Crystal & Symmetry & Theory & Remark & Result \\
\hline
ZrIr$_3$ on top of 4H-SiC(0001) & - & ML-r2SCAN with HSE06 band edges & this method failed a lab check & barrier height Φ$_{Bn}$ 1.45 eV \\
RhAs on top of 6H-SiC(0001) & - & ML-r2SCAN with HSE06 band edges & this method failed a lab check & barrier height Φ$_{Bn}$ 1.12 eV \\
La(001)/ScN(001) & - & ML-r2SCAN+rVV10 with HSE06 band edges & - & barrier height Φ$_{Bn}$ -0.46 eV \\
BaHgTe2 & P3m1 & ML-r2SCAN meta-GGA & - & high-frequency dielectric constant ε$_∞$ (r2SCAN) 8.8 \\